## monoclinic ZrI2 (P21/m), interstitial H atom
ML-r²SCAN+rVV10 with HSE06 band edges results
remark: further charges may be stable
(+/0) defect level above the top of the valence band: 0.25 eV

## rhombohedral HgAl4Sb4Te (R3m), Sb vacancy
ML-DD-RSH-CAM results
remark: further charges may be stable
(0/−) defect level above the top of the valence band: 0.69 eV

## MgCaSe2 (P63mc)
ML-HSE06 results
estimated VBM–CBM gap: 3.35 eV

## tetragonal Ag2MgGeSe4 (I-42m), Ag vacancy hopping, ion charge: 1, path: the easiest
ML-r²SCAN on a learned potential's paths results
diffusion energy barrier: 0.57 eV